Estimated by a model fitted to DFT

| compound | symmetry | system | functional | remark | result |
|---|---|---|---|---|---|
| orthorhombic Si2N2O | - | nearest-neighbour pair of Al on the Si sublattice and Hf on the Si sublattice | ML-HSE06 | shallow levels aren't counted | transition level above valence band (-1/-3) 6.45 eV |
| SiC | P63mc | Ni on Si moving with a neighbouring V_Si carrying total charge +2, 4H | ML-predicted r2SCAN | - | activation energy for migration 4.9 eV |
| HfZrO4 | Pc | nearest-neighbor pair of W in place of one Hf atom and a Sc atom occupying a Hf site, an ordered alloy | surrogate HSE06 | shallow levels aren't counted | E_C − ε(-2/-4) 0.47 eV |
| silicon | - | cobalt atom at an interstitial site next to a silicon atom at an interstitial site | ML-predicted HSE06 | - | complex binding energy, Co_i(0) + Si_i(0) → Co_i–Si_i(0) 1.56 eV |
| alpha-Ge | - | Zn on Ge's site next to interstitial Fe | ML-HSE06 | shallow levels aren't counted | position of the 0/-1 level above the VBM 0.21 eV |
| crystalline InGaZnO4, with Ga and Zn ordered in rows | - | interstitial P atom with charge +1 | surrogate HSE06 | - | long-range migration barrier 1.18 eV |
| BeO | P63mc | migration of interstitial Zr, wurtzite, charge +2 | ML-estimated r2SCAN | - | migration energy 1.99 eV |
| beta-Ga2O3 | C2/m | complex of substitutional Se on the O sublattice and Sn at a Ga site | estimated HSE06 | - | binding energy associated with Se_O(+2) + Sn_Ga(+1) → Se_O–Sn_Ga(+3) -1.04 eV |
| ZrSiO4 | I41/amd | Be(i)(+2), zircon-type | ML-HSE06 | - | energy barrier for diffusion (excluding formation) 0.42 eV |
| periclase (MgO) | - | Cd on Mg's site next to Cl on O's site | estimated HSE06 | - | fixed-charge binding energy for Cd_Mg(-1) + Cl_O(+1) + e⁻ → Cd_Mg–Cl_O(-1) 1.05 eV |
| α-quartz SiO2 | P3221 | O interstitial beside a Cu_i interstitial | ML-predicted HSE06 | - | defect-pair binding energy for Cu_i(+1) + O_i(-2) → Cu_i–O_i(-1) 3.06 eV |
| Al2O3 | C2/m | As migration by the interstitial mechanism, θ-phase, charge +3 | ML-predicted r2SCAN | - | diffusion barrier 1.09 eV |